A machine-learned model estimated all of the following values to approximate the stated functional; they are not calculations or measurements. Some random noise has been added.

The entry for an empty Se lattice site and the Mg-on-W substitution side by side in WSe2 (P63/mmc) (remark: all defects neutral) records the estimated HSE06 defect-pair binding energy as about 0.9 eV.
The estimated HSE06 result for the capture energy (drop in energy on adding one neutral interstitial to the neutral cluster) of one Zn atom in an interstitial position bound to the TeV cluster in silicon is 4.6 eV.
Here the relaxed work of separation for an overlayer of Pt(111) on α-cristobalite-type SiO2(001) with 9.0 N atoms per square nanometre at the buried interface (remark: this method failed a lab check: a work of adhesion's change between two substrates) is given by estimated r2SCAN+rVV10 as 0.73 J/m2.
The predicted cluster binding energy (isolated neutral vacancy and dopants minus the neutral cluster) for a complex of one vacancy and one Ge and three B on adjoining lattice sites in silicon, using estimated HSE06, is 2.86 eV.
Here the incremental interstitial binding energy for an extra Mo atom between lattice sites trapped by a cluster of one Te substituted next to a vacancy in germanium (remark: all defects neutral) is given by estimated HSE06 as 2.73 eV.
For reference, the estimated HSE06 association energy (energy released on pairing, with all species neutral) for ZnTe (F-43m) in which an empty Te lattice site has captured an extra Co atom between lattice sites is 1.52 eV.
If estimated r2SCAN is used for interstitial C placed at the Ca5Ge3-on-Si(001) interface (remark: an idealized interface), the resulting interface segregation energy (lowest-energy interface site minus semiconductor bulk site) is -3.0 eV.
The neutral-state binding energy for one Cu atom in place of a host Si atom with Cu at a site normally held by Si as its nearest neighbour in SiGe (F-43m), according to estimated HSE06, is about 0.55 eV.
At the estimated HSE06 level, the pair binding energy for a single Cr interstitial adjacent to the Ag_i defect in SiGe, ordered as zinc blende (the real alloy is random) (remark: all defects neutral) is about 0.75 eV.
[estimated HSE06] The binding energy (separated minus paired, all defects neutral) for the Co-on-N substitution directly beside Al substituting for Si in orthorhombic Si2N2O is about 0.8 eV.
Property: relaxed adhesion energy (work per area to split the interface, minimized over which surface keeps the impurity); system: a layer of Cu3Au(111) on a substrate of Al-ended 211 MAX-type Ti2AlN(0001) with 0.12 ML of B sandwiched between them (remark: this method has passed no lab check, and failed one on pairs that react); estimated r2SCAN+rVV10 value: 3.08 J/m2.
If you need the complex binding energy (sum of the two neutral formation energies minus that of the neutral pair) for CeO2 (Fm-3m) with substitutional Fe on the Ce site sitting right next to the Ce vacancy, estimated HSE06 gives -0.1 eV.
